About these data: all values are estimated by a machine-learned model of the named method and are neither calculated nor measured. Some random noise has been added.

As for a single Ta interstitial paired with N at an interstitial site at nearest-neighbour distance in zircon, ZrSiO4, the neutral binding energy (referenced to the two isolated neutral defects, positive if pairing is favoured) with ML-estimated HSE06 comes out at 5.3 eV.
Within the ML-estimated HSE06 approximation, the pair binding strength (energy by which the neutral pair lies below its separate neutral constituents) for a defect pair in germanium with Ti substituting for Ge next to the Pd_i defect takes the value about 1.50 eV.
Density functional theory with ML-estimated HSE06 puts the binding energy (cost of moving the two defects far apart, all species neutral) for substitutional Si on the O site and Sb occupying one O site side by side in ZnO (P63mc) at 1.8 eV.
The short answer is that the ML-estimated r2SCAN segregation energy (best interface site versus semiconductor bulk, negative values favour pile-up) for substitutional Te at the boundary between Si(111) and a film of PdH (relaxed from COD 1539199) (remark: an idealized interface) is -1.6 eV.
